Machine-learning estimates for real and hypothetical materials (not calculations).

[ML-r2SCAN+rVV10 shifted to the HSE06 gap] Rb3TeF (Pm-3m): refractive index at 589 nm = 2.0
[ML-r2SCAN+rVV10 shifted to the HSE06 gap] Sr9Te4At2Se2I4 (R3m): refractive index at 589 nm = 2.2
[ML-r2SCAN shifted to the HSE06 gap] BaAg2SiF8 (P2/m): refractive index at 589 nm = 1.5
[ML-r2SCAN shifted to the HSE06 gap] Y2SrBaSi2S9 (R-3c): refractive index at 589 nm = 2.3
[ML-r2SCAN+U shifted to the HSE06 gap] MoCuCo4Ca3O13 (Pmm2): refractive index at 589 nm = 2.4
[ML-r2SCAN shifted to the HSE06 gap] Ag2BiGaS4 (Pmn21): refractive index at 589 nm = 3.1
[ML-r2SCAN shifted to the HSE06 gap] Ni2Na2RbF7 (I4/mmm): refractive index at 589 nm = 1.5
[ML-r2SCAN shifted to the HSE06 gap] La3Ga28SnN5O41 (P1): refractive index at 589 nm = 2.0
[ML-r2SCAN+rVV10 shifted to the HSE06 gap] PtCs2Br6 (Fm-3m): refractive index at 589 nm = 2.2
[ML-r2SCAN shifted to the HSE06 gap] B6AsPN4O8 (Cm): refractive index at 589 nm = 1.7
[ML-r2SCAN shifted to the HSE06 gap] Ca2Cu(PO4)2 (C2/m): refractive index at 589 nm = 1.7
[ML-r2SCAN+rVV10 shifted to the HSE06 gap] NpBiCsS4 (Imma): refractive index at 589 nm = 2.6
[ML-r2SCAN shifted to the HSE06 gap] Ga4Sr2SO7 (Cm): refractive index at 589 nm = 1.8
[ML-r2SCAN shifted to the HSE06 gap] Cd2(CN2)Cl2 (C2/m): refractive index at 589 nm = 2.0
[ML-r2SCAN+U shifted to the HSE06 gap] NiMgP2O7 (Cc): refractive index at 589 nm = 1.7
[ML-r2SCAN shifted to the HSE06 gap] Hf2SrO5 (Cmcm): refractive index at 589 nm = 1.9
[ML-r2SCAN shifted to the HSE06 gap] Ca2Ti2O5S2 (C2/m): refractive index at 589 nm = 2.3
[ML-r2SCAN+rVV10 shifted to the HSE06 gap] Ag4H3KN2O2Se (P2/c): refractive index at 589 nm = 2.6
[ML-r2SCAN shifted to the HSE06 gap] Ti2P2O7 (Pm): refractive index at 589 nm = 1.9
[ML-r2SCAN shifted to the HSE06 gap] Ba7Sr17O24 (P2_1): refractive index at 589 nm = 1.9
[ML-r2SCAN+U shifted to the HSE06 gap] Cr(Ti2O5)(HTiO3) (Pnma): refractive index at 589 nm = 2.3
[ML-r2SCAN shifted to the HSE06 gap with spin–orbit coupling] Pb2AgKF6 (P2_1/m): refractive index at 589 nm = 1.8
[ML-r2SCAN+U shifted to the HSE06 gap] Hg2BaF6 (F-43m): refractive index at 589 nm = 1.7
[ML-r2SCAN shifted to the HSE06 gap] Ba6Mn2TeSe6F6 (Pnma): refractive index at 589 nm = 2.3